ML estimates for materials that may not exist:

- orthorhombic ZnCoMg (#74), point defect V<sub>Mg</sub><sup>0</sup>, Mg-rich chemical potentials: ML-DFT-r2SCAN defect formation energy 1.88 eV